{"compound": "a-Al2O3/Cd interface", "method": "ML-r2SCAN", "remark": "a learned potential made the glass; this method failed a lab check", "EWF [eV]": 3.81}
{"compound": "Al(100)/1L-PdSe2 contact", "method": "ML-r²SCAN+rVV10", "energy per unit area to separate the interface into unrelaxed slabs [J/m²]": 3.68}